These calculated values have been blurred a little, so none is exact

crystal; space group; system; theory; remark; result
Hf0.5Zr0.5O2 in hafnia's polar orthorhombic form, with Hf and Zr in alternate (001) planes; -; 1NN complex of a single W atom replacing Hf with a vacancy on the Hf sublattice; approximate HSE06; "the host may rearrange around W_Hf–v_Hf(+1); W_Hf–v_Hf can rearrange into a lower defect; a level of W_Hf–v_Hf may be missing"; transition level below conduction band (+1/-2) 3.96 eV
diamond cubic Si; -; Ga_Si-Sn_Si complex; approximate HSE06; -; energy of the 0/-1 transition below the conduction band bottom 0.35 eV
orthorhombic Si2N2O; -; carbon atom occupying a nitrogen site; approximate HSE06; -; depth of the 0/-1 level below the CBM 4.15 eV
wurtzite AlN; -; nearest-neighbor pair of zinc at an aluminum site and a titanium atom occupying an aluminum site; approximate HSE06; at or just beyond a band edge in HSE06; CBM-referenced depth of ε(-1/-2) 0.62 eV
wurtzite ZnO; P63mc; Cl_O substitutional defect as a nearest neighbour of the Zn vacancy; approximate HSE06; -; transition level below conduction band (0/-1) 1.44 eV
zinc-blende InP; F-43m; Be_In-Mg_In pair; approximate HSE06; -; charge transition level (0/-2) below the conduction band minimum 1.02 eV
bulk 2H-MoS2; -; Ta_Mo substitution paired with interstitial hydrogen; approximate HSE06; -; transition level below conduction band (0/-1) -0.49 eV
alpha-Al2O3; R-3c; Ge atom occupying an Al site next to a vacancy on the Al site; approximate HSE06; "Ge_Al–v_Al(-4) may not be converged; Ge_Al–v_Al can rearrange into a lower defect"; -2/-4 level below the conduction band minimum 1.39 eV
monoclinic HfO2; -; Ca in place of one Hf atom paired with S at an O site; approximate HSE06; Ca_Hf–S_O(+4) may not be converged; depth of the +4/+2 level below the CBM 4.59 eV
fluorite CaF2; -; complex of O substituting for F and Y substituting for Ca; approximate HSE06; -; energy of the +1/0 transition below the conduction band bottom 6.66 eV
zircon (ZrSiO4); -; F_O-N_O complex; approximate HSE06; -; distance of the +1/0 level below the conduction band 4.79 eV